Estimated by a model fitted to DFT

crystal, space group, case, functional, result
monoclinic HfO2, -, Fe interstitial beside Lu at a Hf site, ML-HSE06, "complex binding energy, Lu_Hf(-1) + Fe_i(+4) → Lu_Hf–Fe_i(+3) 1.22 eV"
BN, F-43m, nearest-neighbour configuration of Y on the B sublattice and the K_i defect, ML-HSE06, complex binding energy for total charge -1 0.82 eV